Surrogate-model predictions

monoclinic HfO2, Sn on Hf's site next to interstitial Hf by estimated HSE06 -> binding energy of the +2 complex 1.43 eV